Machine-learning estimates, not calculations

ML-estimated r2SCAN run on 4H-SiC (P63mc), Si-vacancy-assisted migration of Si-site Hf, charge state 0 finished: migration barrier = 5.26 eV
surrogate r2SCAN run on monoclinic HfO2 (P21/c), Hf-vacancy-assisted migration of Hf-site Be, charge state -6 finished: migration barrier = 2.09 eV